According to ML-HSE06, CsTaO3 [Pnma] has a predicted band gap of 5.53 eV. According to ML-HSE06, PbSiC2 [R3m, no. 160] has a predicted band gap of 1.33 eV.